Surrogate-model predictions

When hexagonal TaSi2(10-11) on trigonal ThCu2P2(0001) is calculated with ML-predicted r²SCAN+rVV10 (remark: this method failed a lab check: work of separation), the work of separation is 1.78 J/m².